Estimates, from a fitted model

# ML-estimated refractive index; ML-estimated total thermal conductivity [W/(m K)]; ML-estimated bulk modulus K [gigapascals]; ML-estimated rigidity modulus [GPa]
KTaS3: 2.84, 1.2, 34, 18
indium(III) hydride: 2.00, 4.8, 16, 12
Na0.8H0.2ScSi2O6: 1.68, 4.8, 100, 59
HfH4: 2.71, 15, 100, 59
lithium sodium zinc oxide Li0.4Na0.6ZnO2: 1.77, 4.2, 77, 35
ZnGeSb2: 3.72, 7.4, 57, 29
Sr5Ga6O14: 1.79, 3.6, 90, 42
Ca0.97Tb0.03Cl2H12O6: 1.53, 1.6, 27, 12